Machine-learning estimates, not calculations

ML-r²SCAN+rVV10 run on Pnnm NiSb2(010) on Pm-3m Fe4N(100) finished: W_sep = 2.64 J m⁻²
ML-r²SCAN+rVV10 run on Sc (0001)/BeAl₂O₄ (100) (remark: this method failed a lab check: a work of adhesion's change between two substrates) finished: W_sep = 2.63 J m⁻²
ML-r²SCAN+rVV10 run on monoclinic MoO₂ (010) grown on In (101) finished: W_sep = 0.71 J m⁻²
ML-r²SCAN+rVV10 run on PtCoO₂ (0001) grown on LiF (100) (remark: this method failed a lab check: work of separation) finished: W_sep = 0.98 J m⁻²
ML-r²SCAN+rVV10 run on DyCl₃ (010) grown on LaTaO₄ (100) finished: W_sep = 0.45 J m⁻²
ML-r²SCAN+rVV10 run on ScAlO₃ (001) grown on LiB₃O₅ (100) finished: W_sep = 2.15 J m⁻²
ML-r²SCAN+rVV10 run on Fm-3m Ag(111) on Im-3m Cr(100) finished: W_sep = 2.22 J m⁻²
ML-r²SCAN+rVV10 run on Im-3m Ta(110) on Pm-3m HfRu(111) finished: W_sep = 4.77 J m⁻²